Estimates, from a fitted model

For each compound: ML-estimated fundamental gap [electronvolts]; ML-estimated thermal expansion coefficient [×10⁻⁶ K⁻¹]; ML-estimated formation enthalpy per atom [eV atom⁻¹]; ML-estimated shear modulus [GPa]
SrIr₄As₂Ge₄ | 0.48 8.6 -0.52 61
Ba₁.₉₂Ca₀.₀₈PdV₂O₈ | 1.79 10.6 -2.6 24
Na₂Sr₃V₂SeO₁₁ | 3.24 17.7 -2.6 30
Cd₀.₁₈₇₅Ca₀.₅₆₂₅In₂.₁Ag₀.₂Te₄ | 0.88 13.8 -0.60 13
Cd0.3Cu0.7Cl2 | 2.49 20.6 -0.9 9
Al(BrO₃)₃ | 5.26 34.6 -0.51 19
YLiSe₂ | 2.86 17.8 -1.9 26
CuAs₂ | 0.99 12.3 -0.07 40
YAl₃O₆ | 7.12 7.4 -3.6 110
Al₃Zn₇Ga₃Te₁₅Se | 1.97 8.9 -0.59 22
Rb₂HfTeO₆ | 3.74 8.8 -2.3 90
Pb0.98Mn0.02S | 0.49 20.4 -0.51 29
MoS₁.₂₅Se₀.₇₅ | 1.78 8.3 -0.9 37
cubic Cd₀.₉₈Al₀.₀₂O (Fm-3m) | 2.55 13.9 -1.4 49
CsNbS2O7 | 3.80 22.7 -2.0 16
Zn0.3Cd0.7S | 2.68 5.2 -0.8 21
Tl₆CoTe₂O₁₀ | 2.22 16.9 -1.0 21
CaMg₁.₃₁Zn₀.₆₉N₂ | 2.74 11.3 -0.9 76
Ba0.03Sr0.97CaC2O6 | 6.74 19.0 -2.5 31
RbNa₂SbS₃ | 2.65 27.3 -1.1 10
Ba₅Cu₆Ge₂Se₄S₈ | 1.84 13.1 -1.2 27
K₇Cd₆GaTe₉S₂ | 2.05 23.8 -0.9 10
monoclinic TlSnO₂ (C2/m) | 2.12 14.0 -1.3 20
Ga₁₀FeAg₂S₁₇ | 2.30 8.2 -0.8 24